## rhombohedral Na₄Ga₄SiPo₃O₁₆ in R3, No. 146
ML-HSE results
predicted band gap E_g: 4.77 eV